Estimates from a network trained on simulations for possibly hypothetical materials (not simulated directly):

According to ML-r2SCAN+rVV10, KSnO3 (P-1) (T/K = 300) has a median relaxation time τ of the heat carriers of 5.8 ps. At the ML-r2SCAN+rVV10 level, Ca2Be9Zn3Te6Se8 (I-42m) (T/K = 300) shows a median relaxation time τ of the heat carriers of 13.0 ps. According to ML-r2SCAN, BaTi2F10 (C2/c) (T/K = 300) has a median relaxation time τ of the heat carriers of 2.01 ps. At the ML-r2SCAN level, SrY2S4 (Pnma) (T/K = 300) shows a median relaxation time τ of the heat carriers of 7.6 ps. At the ML-r2SCAN+rVV10 level, RbBiS2 (P21/c) (T/K = 300) shows a median relaxation time τ of the heat carriers of 5.9 ps. At the ML-r2SCAN level, Ba2Ta2Al2Te2O15 (P-31c) (T/K = 300) shows a median relaxation time τ of the heat carriers of 8.8 ps. At the ML-r2SCAN level, BaSrMgZnCu2O6 (P4/mmm) (T/K = 300) shows a median relaxation time τ of the heat carriers of 3.44 ps. According to ML-r2SCAN+rVV10, AgHgInTe3 (Cm) (at 300 K) has a median relaxation time τ of the heat carriers of 10.9 ps. According to ML-r2SCAN, RaCa2Si3O9 (P-1) (at 300 K) has a median relaxation time τ of the heat carriers of 9.3 ps. According to ML-r2SCAN, CaRuTeO6 (P312) (T/K = 300) has a median relaxation time τ of the heat carriers of 9.3 ps. According to ML-r2SCAN, Sr2Hf3O8 (C2/m) (T/K = 300) has a median relaxation time τ of the heat carriers of 22.6 ps. At the ML-r2SCAN level, Y6TeO12 (R-3) (T/K = 300) shows a median relaxation time τ of the heat carriers of 13.4 ps. According to ML-r2SCAN+U, CuNiV2O7 (C2) (T/K = 300) has a median relaxation time τ of the heat carriers of 1.46 ps. At the ML-r2SCAN level, HfMn5GeSe8 (R-3) (at 300 K) shows a median relaxation time τ of the heat carriers of 4.3 ps. At the ML-r2SCAN level, SrGe(PO4)2 (C2/m) (T/K = 300) shows a median relaxation time τ of the heat carriers of 2.70 ps. According to ML-r2SCAN+U, AgCoInF6 (P-31c) (at 300 K) has a median relaxation time τ of the heat carriers of 3.76 ps. According to ML-r2SCAN+U, K2Co3As2O8(OH)2 (C2/m) (T/K = 300) has a median relaxation time τ of the heat carriers of 5.8 ps. According to ML-r2SCAN+rVV10, Al4SnGeTe2 (I-42m) (T/K = 300) has a median relaxation time τ of the heat carriers of 94 ps. According to ML-r2SCAN+rVV10, K2PtSe2 (Immm) (T/K = 300) has a median relaxation time τ of the heat carriers of 9.6 ps. At the ML-r2SCAN level, SrDyAgSe2S (Cmcm) (at 300 K) shows a median relaxation time τ of the heat carriers of 9.6 ps. At the ML-r2SCAN+U level, K2CoPdO4 (Cmc21) (T/K = 300) shows a median relaxation time τ of the heat carriers of 4.11 ps. According to ML-r2SCAN, La4Cu6MgS10 (P-1) (T/K = 300) has a median relaxation time τ of the heat carriers of 7.0 ps. At the ML-r2SCAN level, RbTaV2O8 (P2/c) (T/K = 300) shows a median relaxation time τ of the heat carriers of 2.17 ps. At the ML-r2SCAN+rVV10 level, Na5WSbSe8 (C2) (at 300 K) shows a median relaxation time τ of the heat carriers of 4.6 ps.